Rough figures, taken from calculations and perturbed at random

Formula  Space group  Case  Method  Remark  Result
4H-silicon carbide  -  defect pair of a F interstitial and a vanadium dopant on a Si site  approximate HSE06  -  binding energy (positive if they attract) (vanadium_Si(+1) + F_i(-1) → vanadium_Si–F_i(0)) 0.85 eV
InGaZnO4  P2/m  N on O's site next to interstitial H, an ordered alloy  approximate HSE06  -  binding energy (positive if they attract) (Fermi level at mid-gap) 1.15 eV
Hf0.5Zr0.5O2 in hafnia's polar orthorhombic form, with Hf and Zr in alternate (001) planes  -  La substituting for Hf and the Sr_Hf substitutional defect on neighbouring sites  approximate HSE06  the host may rearrange around La_Hf–Sr_Hf(+1); the host may rearrange around Sr_Hf(+1)  defect-pair binding energy for La_Hf(0) + Sr_Hf(+1) → La_Hf–Sr_Hf(+1) 0.27 eV
α-Al2O3  -  Ge_Al substitution beside Ga in place of one Al atom  approximate HSE06  -  binding energy (positive if they attract) (Ga_Al(0) + Ge_Al(+1) → Ga_Al–Ge_Al(+1)) -0.27 eV
InGaAs2  -  +1 state of Cl atom at an interstitial site, ordered zinc-blende  approximate r2SCAN  -  migration barrier (within the (0 0 1) plane) 1.02 eV
β-Ga2O3  -  Li in place of one Ga atom next to N substituting for O  approximate HSE06  -  binding energy of the complex formed via Li_Ga(-1) + N_O(+1) → Li_Ga–N_O(0) 1.27 eV
InP  F-43m  In-site Be with an adjacent In vacancy, q = -4, zinc-blende  approximate r2SCAN  The guest and the vacancy have formal charges of one sign, so they may repel, and be kept together only by the definition  migration barrier (in all three dimensions) 1.72 eV
hexagonal BN  -  B atom occupying a N site  approximate HSE06  -  ε(-1/-2) above the valence band maximum 5 eV
α-quartz SiO2  -  complex of Mg in place of one Si atom and a F_i interstitial  approximate HSE06  Mg_Si–F_i(+1) can rearrange into a lower defect; the host may rearrange around Mg_Si–F_i(+1); Mg_Si–F_i(0) can rearrange into a lower defect; Mg_Si–F_i can rearrange into a lower defect  E_C − ε(+1/0) 6.67 eV
SrTiO3  I4/mcm  interstitial Cu atoms with charge +2, tetragonal, unpaired electrons: 1  approximate HSE06  -  long-range migration barrier (in all three dimensions) 1.94 eV
diamond-cubic Ge  -  Sn-on-Ge substitution immediately neighbouring P substituting for Ge  approximate HSE06  -  stabilization energy of the pair in P_Ge(+1) + Sn_Ge(0) → P_Ge–Sn_Ge(+1) 0.16 eV
monoclinic ZrO2  -  Al on Zr's site next to C on O's site  approximate HSE06  -  +2/+1 charge-state transition energy above the VBM 3.19 eV